Output of a DFT surrogate for known or invented materials

| compound | space group | case | theory | remark | ionization potential (IP) [eV] |
|---|---|---|---|---|---|
| CoDy3GaS7 | #173 | (0001) face | ML-r2SCAN+rVV10 | 4f levels left out | 5.6 |
| H6C7 | #198 | (210) face | ML-DFT-r2SCAN | - | 5.7 |
| CsF6GeNa | #57 | (010) face | ML-DFT-r2SCAN | - | 8.4 |
| Ni3O4Zn | #139 | (301) face | ML-r2SCAN+U | - | 4.9 |
| Cd2O4Rb2Sr | #12 | (001) face | ML-r2SCAN+U | - | 2.8 |
| InSbO4 (indium antimonate) | #65 | (100) face | ML-DFT-r2SCAN | - | 7.6 |
| Mn2Se3O8 | C2/c | (110) surface | ML-DFT-r2SCAN | - | 5.5 |
| TaOI2Cl | C2/m | (001) surface | ML-r2SCAN+rVV10 | - | 6.3 |
| Pt3B8S14 | P-3 | (0001) surface | ML-r2SCAN+rVV10 | - | 5.6 |
| Ca4O9Ta2 | #176 | (0001) face | ML-DFT-r2SCAN | - | 4.3 |
| NbO6TaZn | #12 | (110) face | ML-r2SCAN+rVV10 | - | 7.8 |
| CdBScS4 | I-4 | (110) surface | ML-r2SCAN+rVV10 | - | 6.6 |